Surrogate-model predictions

- monoclinic V2O5(001) grown on rhombohedral Ba2BiSbO6(10-11): estimated r2SCAN+rVV10 work of separation (WoS) 0.57 J/m^2
- Mg(0001) bonded to Ta-terminated Ta2AlC(0001): estimated r2SCAN+rVV10 (remark: this method has passed no lab check, and failed one on pairs that react) interfacial cleavage energy 3.15 J/m^2
- tetragonal Mn3Ga(001) grown on rock-salt KF(100): estimated r2SCAN+rVV10 (remark: this method failed a lab check: work of separation) work of separation (WoS) 0.49 J/m^2
- cubic TaC(100) grown on tetragonal La2O2Te(103): estimated r2SCAN+rVV10 (remark: this method failed a lab check: work of separation) work of separation (WoS) 1.06 J/m^2
- monoclinic Nb6C5(11-1) grown on delafossite PtCoO2(0001): estimated r2SCAN+rVV10 work of separation (WoS) 5.29 J/m^2
- hexagonal ZrNi3(0001) grown on trigonal HfTe2(0001): estimated r2SCAN+rVV10 work of separation (WoS) 1.34 J/m^2
- Al3Sc(111) bonded to C54-type TiSi2(010): estimated r2SCAN+rVV10 (remark: this method has passed no lab check, and failed one on pairs that react) interfacial cleavage energy 2.68 J/m^2
- tetragonal CoPt(001) grown on β-ZrMo2O8(20-1): estimated r2SCAN+rVV10 (remark: this method failed a lab check: work of separation) work of separation (WoS) 1.96 J/m^2
- C15 YRh2(111) grown on oP10-CrB4(001): estimated r2SCAN+rVV10 work of separation (WoS) 3.89 J/m^2
- P63/mmc Be(10-10) on Fd-3m LiZn(110): estimated r2SCAN+rVV10 work of separation (WoS) 2.45 J/m^2
- Zr(0001) on TiN(001) (rock salt structure): estimated r2SCAN+rVV10 (remark: this method has passed no lab check, and failed one on pairs that react) interfacial cleavage energy 3.25 J/m^2
- antifluorite Ir2P(111) grown on hexagonal Co(10-11): estimated r2SCAN+rVV10 work of separation (WoS) 3.52 J/m^2
- tetragonal NbP(101) grown on A15 Cr3Si(100): estimated r2SCAN+rVV10 work of separation (WoS) 3.78 J/m^2
- Pm-3m CsAu(110) on Fm-3m GeTe(111): estimated r2SCAN+rVV10 work of separation (WoS) 0.67 J/m^2
- β-WP2(021) grown on cubic TaN(100): estimated r2SCAN+rVV10 work of separation (WoS) 2.4 J/m^2
- hexagonal NbB2(10-11) grown on hexagonal YGa2(11-20): estimated r2SCAN+rVV10 work of separation (WoS) 2.41 J/m^2
- tetragonal LaOF(100) grown on tetragonal AlInAs2(100) [zincblende (110)]: estimated r2SCAN+rVV10 work of separation (WoS) 1.85 J/m^2
- Pm-3m Sr3SnO(110) on R-3m RbSmSe2(10-14): estimated r2SCAN+rVV10 (remark: this method failed a lab check: work of separation) work of separation (WoS) 0.7 J/m^2
- Sc(0001) on SrO(001) (rock salt structure): estimated r2SCAN+rVV10 (remark: this method failed a lab check: a work of adhesion's change between two substrates) interfacial cleavage energy 1.23 J/m^2
- orthorhombic ZrTe5(010) grown on trigonal Co2AlSi2(0001): estimated r2SCAN+rVV10 work of separation (WoS) 0.6 J/m^2
- α-Ta(111) grown on rhombohedral RbHoS2(10-14): estimated r2SCAN+rVV10 (remark: this method failed a lab check: work of separation) work of separation (WoS) 1.71 J/m^2
- I4/mmm ZrH2(101) on P21/m TaS3(10-2): estimated r2SCAN+rVV10 work of separation (WoS) 1.18 J/m^2
- kagome CoSn(10-10) grown on orthorhombic Ru4Si3(001): estimated r2SCAN+rVV10 work of separation (WoS) 4.29 J/m^2
- D022 NbGa3(001) grown on orthorhombic NiGe(001): estimated r2SCAN+rVV10 work of separation (WoS) 2.49 J/m^2
- orthorhombic BaPd(111) grown on rhombohedral Bi2Te3(0001): estimated r2SCAN+rVV10 (remark: this method failed a lab check: work of separation) work of separation (WoS) 1.09 J/m^2
- rhombohedral Y2C(0001) grown on orthorhombic InI(001): estimated r2SCAN+rVV10 (remark: this method failed a lab check: work of separation) work of separation (WoS) 1.6 J/m^2
- orthorhombic InS(010) grown on tetragonal Cu2S(102): estimated r2SCAN+rVV10 work of separation (WoS) 0.59 J/m^2
- α-Al(111) grown on 1T-PtTe2(0001): estimated r2SCAN+rVV10 work of separation (WoS) 0.75 J/m^2
- bcc V(100) grown on fcc Pd(111): estimated r2SCAN+rVV10 work of separation (WoS) 4.91 J/m^2
- orthorhombic ScSi(010) grown on cubic CaF2(110): estimated r2SCAN+rVV10 (remark: this method failed a lab check: work of separation) work of separation (WoS) 1.23 J/m^2
- NaCl-type ThSe(100) grown on β-Mo2N(001): estimated r2SCAN+rVV10 work of separation (WoS) 2.31 J/m^2
- Pm-3m FeRh(100) on Fd-3m Ti2C(100): estimated r2SCAN+rVV10 work of separation (WoS) 4.28 J/m^2